ML-HSE06 gives tetragonal CsKRb$_2$Cl$_2$O (I4/mmm) a predicted band gap E$_g$ of 2.28 eV. ML-r2SCAN with HSE06's shift predicts that amorphous Al$_{0.4}$Hf$_{0.34}$Sc$_{0.26}$O$_x$N$_y$ (N/(N+O) = 0.5) (remark: a learned potential made the glass; this method failed a lab check) has a predicted Tauc gap of 3.63 eV. ML-r2SCAN predicts that monoclinic Ba$_2$BiUS$_6$ (C2/m) has an electron effective mass of 3.0 mₑ. ML-RPBE gives the (001) surface of tetragonal La$_5$Ni$_2$As (I4/mcm) a ΔE_S (RPBE) of -3.25 eV. ML-r2SCAN+rVV10 with HSE06 band edges predicts that Al on Ge's site in GeSe2 (I-42d) (remark: further charges may be stable) has an acceptor ionization energy (0/-1) of 0.41 eV. ML-HSE06 gives monoclinic K$_3$NbTeO$_3$ (Pm) a predicted band gap E$_g$ of 3.71 eV. ML-r2SCAN gives amorphous Al56Ga44 oxide (remark: a learned potential made the glass) an ε$_s$ of 9.8. an ML model of a learned potential gives amorphous As$_{10}$Ge$_{46}$Se$_{44}$ a specific mass of 4.65 g/cm3. ML-HSE06 predicts that gadolinium on the thallium site in Tl₂Ag₂USe₄ (C2/m) (remark: further charges may be stable; 4f levels left out) has a donor level (+1/0) above E$_v$ of 1.34 eV. ML-r2SCAN+U predicts that cubic Zn$_2$Sc$_2$SiF$_6$ (Fd$\bar{3}$m) has a ΔE$_f$ of -2.79 eV per atom. ML-r2SCAN+rVV10 predicts that bilayer OsCl2 (remark: this method failed a lab check) has a reversible work of separation per unit interface area of 0.255 J/m². ML-r2SCAN+rVV10 predicts that BaAcGaS4 (P21/m) has a predicted band gap E$_g$ of 2.27 eV. ML-r2SCAN+U gives Ba₅YMn₃Mo₄O₂₄ (P1) an electron effective mass of 6.2 mₑ. ML-r2SCAN predicts that monoclinic AgScO$_2$ (P2$_1$/m) has an electronic part of the relative permittivity at the r²SCAN level of 5.28. ML-r2SCAN predicts that the (111) surface of monoclinic CdTi$_5$Nb$_6$O$_{26}$ (P2/m) has an E$_{vac}$ − E$_{VBM}$ of 7.35 eV. ML-PBEsol gives the (100) surface of monoclinic Sr$_8$Zr$_7$TiO$_{24}$ (Pm) a surface energy per unit area of 1.22 J/m².